Estimated by a model fitted to DFT

ML-predicted HSE gives the nickel-vacancy pair (Ni(i)–Vac(O)) in o-hafnium oxide (space group Pca21) (remark: shallow levels aren't counted) a transition level above valence band (+4/+3) of 1.97 eV.
ML-estimated HSE gives the antimony-fluorine pair (Sb(Si)–F(Si)) in silicon (Si) (remark: shallow levels aren't counted) a transition level above valence band (+1/0) of 0.5 eV.
estimated HSE predicts that Ga on C's site next to P on C's site in 4H-SiC (space group P63mc) (remark: shallow levels aren't counted) has a transition level above valence band (+1/0) of 0.94 eV.